Estimates, from a fitted model

# ML-estimated band gap [eV]; ML-estimated Debye temperature θ_D [kelvins]
LiH3S2O6 6.8, 337
RbNbMo2O7 1.5, 414
Y4In0.99Ga0.01SbS9 2.0, 292
KTbW2O8 4.3, 317
RbSbAs2O8 [R-3] 3.9, 311
Cd0.01Pb0.99S 0.43, 188
CuCsI3 1.5, 107
WFe2O4 1.5, 372